Machine-learning estimates, not calculations

PrMg2(100)/TaMoN(001) by surrogate r²SCAN+rVV10 => ideal work of separation 2 J m-2
P4/mmm Sr2Nb5O9(001) on Fm-3m Pt(100) by surrogate r²SCAN+rVV10 => ideal work of separation 2.37 J m-2
P63/mmc TaS2(0001) on P63/mmc NiSb(10-10) by surrogate r²SCAN+rVV10 => ideal work of separation 0.57 J m-2
Xe(111)/ScN(100) by surrogate r²SCAN+rVV10 => ideal work of separation 0.2 J m-2
I4/mmm Y2BiO2(103) on Fm-3m TaN(100) by surrogate r²SCAN+rVV10 => ideal work of separation 1.62 J m-2
PtCoO2(0001)/Sr2ZnN2(001) by surrogate r²SCAN+rVV10 (remark: this method failed a lab check: work of separation) => ideal work of separation 2.55 J m-2
ScPdSb(110)/La3TaO7(001) by surrogate r²SCAN+rVV10 => ideal work of separation 1.45 J m-2
Ni3Ge(110)/BaZnF4(010) by surrogate r²SCAN+rVV10 (remark: this method failed a lab check: work of separation) => ideal work of separation 0.71 J m-2
Pm-3m ScRh3(111) on Pnma ScAlO3(100) by surrogate r²SCAN+rVV10 (remark: this method failed a lab check: work of separation) => ideal work of separation 1.98 J m-2
R-3 ZnTiO3(0001) on F-43m SiC(110) by surrogate r²SCAN+rVV10 => ideal work of separation 2.01 J m-2
I4/mmm NbGa3(101) on Pm-3m HoTl(111) by surrogate r²SCAN+rVV10 => ideal work of separation 2.66 J m-2
Ni5Ge3(100)/Mg2NF(001) by surrogate r²SCAN+rVV10 (remark: this method failed a lab check: work of separation) => ideal work of separation 1.56 J m-2